Surrogate-model predictions

Q: What does surrogate r2SCAN+rVV10 give for the Th(110) (Fm-3m)/Sc₂O₃(110) (Ia-3) interface (remark: this method failed a lab check: work of separation)?
A: The work of separation W_sep is 2.15 J/m^2.

Q: What does surrogate r2SCAN+rVV10 give for the K(110) (Im-3m)/Ni₂Si(100) (Pnma) interface?
A: The work of separation W_sep is 1.39 J/m^2.

Q: What does surrogate r2SCAN+rVV10 give for the Rh(111) (Fm-3m)/Pt₃Si(11-1) (C2/m) interface?
A: The work of separation W_sep is 4.27 J/m^2.

Task: estimate the surrogate r2SCAN+rVV10 result for the TiC(100) (Fm-3m)/MgI₂(0001) (P-3m1) interface (remark: this method failed a lab check: work of separation).
Answer: work of separation W_sep 0.21 J/m^2

Q: What does surrogate r2SCAN+rVV10 give for the Pd₂B(101) (Pnnm)/Ag₂SO₄(001) (Fddd) interface (remark: this method failed a lab check: work of separation)?
A: The work of separation W_sep is 1.19 J/m^2.

Q: What does surrogate r2SCAN+rVV10 give for P42/mnm SnO2(100) on P213 RuSi(100)?
A: The work of separation W_sep is 1.9 J/m^2.

Q: What does surrogate r2SCAN+rVV10 give for the Pd₇Se₂(100) (P2₁/c)/Rb₂S(111) (Fm-3m) interface (remark: this method failed a lab check: work of separation)?
A: The work of separation W_sep is 0.76 J/m^2.

Q: What does surrogate r2SCAN+rVV10 give for Pm-3m YAg(110) on P6/mmm YB2(11-20)?
A: The work of separation W_sep is 2.43 J/m^2.